A fitted model's guesses for real and hypothetical materials:

When ZnO(0001) with a ScPd overlayer is calculated with ML-r2SCAN meta-GGA, the γ_int is -3.98 J m⁻². When the (0001) surface of TbB2 (space group P6/mmm) is calculated with ML-r2SCAN meta-GGA, the E_vac − EF is 2.92 eV.